The numbers that follow are not calculations or measurements: all are machine-learned estimates of what the specified method would give. Some random noise has been added.

The work of separation (relaxed, with the impurity staying on whichever surface gives the lower energy) that estimated r²SCAN assigns to the Ni(111)/IrO2(110) (rutile type) interface after the addition of 13.8 atoms of Cr per square nanometre (remark: not checked against measurements) is about 4.6 J m-2.
Method: estimated r2SCAN+rVV10; property: work of separation after relaxation; structure: Ni(111) on Y2O3(110) (bixbyite type) with C at a dose of 6.3e14 cm^-2 between them (remark: this method failed a lab check: a work of adhesion's change between two substrates); value: 1.66 J m-2.
The work of separation (relaxed, with the impurity staying on whichever surface gives the lower energy) that estimated r²SCAN assigns to the Tl(0001)-on-KBr(001) (rock salt type) interface carrying 0.58 ML of B (remark: not checked against measurements) is about 0.1 J m-2.
The estimated r²SCAN data give the impurity-modified work of separation for the Ti(0001)/CaF2(111) (fluorite type) boundary decorated with Si at 0.83 monolayer coverage (remark: not checked against measurements) as 0.23 J m-2.
The short answer is that the estimated r2SCAN+rVV10 relaxed work of separation (cost per unit area of detaching the film, with the impurity on the more favourable face) for B-terminated AlB2(0001) (aluminium diboride type) covered first with Al at 0.43 monolayer coverage and then with Cd(0001) (remark: this method has passed no lab check, and failed one on pairs that react) is about 1.42 J m-2.
With estimated r²SCAN, the work of separation for Bi(0001) deposited over 5.8 F atoms per square nanometre on N-terminated TaN(10-12) (tungsten carbide structure) (remark: not checked against measurements) is about 0.05 J m-2.
Within estimated r2SCAN+rVV10, the relaxed separation work for TiN(001) on TaN-terminated Ta2N(-12-11) (ε-Fe2N type) with S at an areal density of 7.8 nm^-2 trapped beneath the film (remark: this method has passed no lab check, and failed one on pairs that react) comes to about 0.35 J m-2.
We consider Ta(110) bonded to TiSi2(010) (C54 structure) with a sheet density of 8.4e14 O atoms per cm² in between (remark: not checked against measurements), for which the estimated r²SCAN work of separation (relaxed, with the impurity staying on whichever surface gives the lower energy) is about 1.7 J m-2.
Within the estimated r²SCAN approximation, the relaxed film-substrate work of separation for ZrO2(001) (tetragonal zirconia structure) coated with Ni(111), with 3.9 Al atoms per square nanometre at the boundary (remark: not checked against measurements) takes the value about 1.20 J m-2.
Estimated r2SCAN+rVV10 puts the relaxed separation work for an interface holding a sheet density of 8.1e14 S atoms per cm² between Ir(111) and MoB2(01-12) (rhombohedral MoB2 type) (remark: this method has passed no lab check, and failed one on pairs that react) at 1.1 J m-2.
Note that the estimated r2SCAN+rVV10 relaxed separation work (lower of the values for leaving the impurity on the film or on the substrate) for the Sn(100)-on-SrO(110) (rock salt type) interface carrying 5.4e14 atoms/cm² of Cr (remark: this method failed a lab check: a work of adhesion's change between two substrates) is 1.41 J m-2.
If you need the work of separation (relaxed separated slabs minus the joined interface, per unit area, with the impurity on its preferred side) for HfSiO4(101) (zircon type) coated with Cu(111), with a sheet density of 6.9e14 C atoms per cm² at the boundary (remark: this method failed a lab check: a work of adhesion's change between two substrates), estimated r2SCAN+rVV10 gives 0.75 J m-2.
[estimated r²SCAN] The work of separation for the Au(111)/Nb2O5(111) (B-type pentoxide type) boundary decorated with Cl at 1 monolayer coverage (remark: not checked against measurements) is 0.3 J m-2.
Modelling a film of TiN(001) on AlF3(01-12) (rhombohedral trifluoride type) with a sheet density of 1.2e15 C atoms per cm² at the interface (remark: not checked against measurements) with estimated r²SCAN, one finds that the impurity-modified work of separation is 0.2 J m-2.
The work of separation for an interface holding 4.0e14 Al atoms per square centimetre between Pd(001) and YOF(0001) (rhombohedral oxyfluoride type) (remark: this method failed a lab check: a work of adhesion's change between two substrates), according to estimated r2SCAN+rVV10, is 0.79 J m-2.
Using estimated r²SCAN, we find that the work of separation (relaxed, with the impurity staying on whichever surface gives the lower energy) for Ag(111) bonded to ZrO2-terminated BaZrO3(001) (cubic perovskite type) with a sheet density of 1.1e15 C atoms per cm² in between (remark: not checked against measurements) is 0.5 J m-2.
